BaAuBi$_{2}$(114) surface (I4/mmm, No. 139) by ML-r2SCAN+rVV10 → surface energy γ 0.61 J/m²
LiTaO$_{3}$(11−20) covered by Bi(0001) by ML-r2SCAN+rVV10 (remark: this method failed a lab check) → work of separation 0.35 J/m²
Sr$_{4}$LiBi (C2/c, No. 15) by ML-DFT (r2SCAN) → plasma energy 1.66 eV
glassy 62.5Ta$_{2}$O$_{5}$–33.3GeO$_{2}$–4.2Bi$_{2}$O$_{3}$ (mol%) by ML-r2SCAN with HSE06's shift (remark: a learned potential made the glass; this method failed a lab check) → predicted optical band gap (Tauc) 4.72 eV
ordered In$_{0.5}$Ga$_{0.5}$N (I-42d, No. 122), point defect Si$_{\mathrm{N}}$ by ML-hybrid DFT (HSE06) (remark: further charges may be stable) → (+/0) charge transition level above the VBM 1.10 eV
glassy 64.9SiO$_{2}$–28.4Y$_{2}$O$_{3}$–6.8La$_{2}$O$_{3}$ (mol%) by ML-DFT (r2SCAN) (remark: a learned potential made the glass) → ΔE$_{f}$ -3.40 eV/atom
La$_{4}$FeGe(100) surface (P1, No. 1) by ML-DFT (r2SCAN) → work function 2.60 eV
V$_{2}$CS$_{2}$ in bilayer form by ML-r2SCAN+rVV10 (remark: this method failed a lab check) → work of separation 0.401 J/m²
glassy 83.7TiO$_{2}$–8.7Nb$_{2}$O$_{5}$–7.6SiO$_{2}$ (mol%) by ML-r2SCAN+rVV10 (remark: a learned potential made the glass) → density 3.93 g/cm^3
Sr4URu3O11 (P1, triclinic) by ML-DFT (r2SCAN) → G-modulus 57 GPa
NaSbO$_{3}$/NaTaO$_{3}$ heterojunction, strained to La$_{0.5}$Y$_{0.5}$Al$_{0.25}$Sc$_{0.75}$O$_{3}$ (001) by an ML model of a dielectric-dependent hybrid + SOC (remark: this method failed a lab check) → valence band offset E$_{v}$(NaSbO$_{3}$) − E$_{v}$(NaTaO$_{3}$) -0.40 eV
FePt(001) (P4/mmm)/Lu$_{2}$Si$_{2}$O$_{7}$(110) (C2/m) by ML-r2SCAN+rVV10 with HSE06 band edges (remark: this method failed a lab check) → barrier height Φ$_{Bn}$ 1.80 eV
Zn$_{0.1875}$Cd$_{0.8125}$Se/In$_{0.9375}$Al$_{0.0625}$P heterojunction, strained to InP (001) by ML-HSE06 + SOC (remark: this method failed a lab check) → valence band offset E$_{v}$(Zn$_{0.1875}$Cd$_{0.8125}$Se) − E$_{v}$(In$_{0.9375}$Al$_{0.0625}$P) -0.27 eV
Ba$_{3}$Ta$_{2}$BeSb$_{2}$N$_{8}$ (P2/c, No. 13) by ML-DFT (r2SCAN) → m$_{e}$* 0.77 m₀
Si$_{0.875}$Ge$_{0.0625}$Sn$_{0.0625}$/Si$_{0.8125}$Ge$_{0.1875}$ heterojunction, strained to Si (001) by ML-HSE06 + SOC (remark: this method failed a lab check) → conduction band offset E$_{c}$(Si$_{0.8125}$Ge$_{0.1875}$) − E$_{c}$(Si$_{0.875}$Ge$_{0.0625}$Sn$_{0.0625}$) 0.06 eV
PaIO$_{6}$ (R-3, No. 148) by ML-DFT (r2SCAN) → m$_{e}$* 1.31 m₀
Sb(01-15) (R-3m)/Zr$_{3}$N$_{4}$(100) (Pnma) by ML-r2SCAN+rVV10 with HSE06 band edges (remark: this method failed a lab check) → barrier height Φ$_{Bn}$ 0.27 eV
spinel Er$_{2}$CdS$_{4}$, point defect Br$_{\mathrm{S}}$, in the growth that favours it most by ML-r2SCAN+rVV10 with HSE06 band edges (remark: further charges may be stable) → energy of defect formation with the Fermi level at the gap centre -0.47 eV
In$_{0.625}$Al$_{0.375}$P/AlAs$_{0.9375}$Sb$_{0.0625}$ heterojunction, strained to InAs (001) by ML-HSE06 + SOC (remark: this method failed a lab check) → conduction band offset E$_{c}$(AlAs$_{0.9375}$Sb$_{0.0625}$) − E$_{c}$(In$_{0.625}$Al$_{0.375}$P) -0.07 eV
sodium persulfate (P-1, No. 2) by ML-DD-RSH-CAM with spin-orbit coupling → predicted E$_{g}$ 10.02 eV
glassy B$_{0.65}$Y$_{0.35}$O$_{1.39}$N$_{0.073}$ by ML-r2SCAN+rVV10 (remark: a learned potential made the glass) → density 3.53 g/cm^3
V2Mn3CoGa2 (R3m) by ML-DFT (r2SCAN) → G-modulus 67 GPa
AlC$_{6}$As (P6$_{3}$mc, No. 186), at 300 K by ML-DFT (r2SCAN) → κ$_{lat}$ without phonon-isotope scattering 8.7 W m⁻¹ K⁻¹
Ba$_{2}$Sr$_{6}$AlSb$_{7}$ (P2$_{1}$/c, No. 14), at 300 K by ML-r2SCAN+rVV10 → κ$_{lat}$ without phonon-isotope scattering 0.92 W m⁻¹ K⁻¹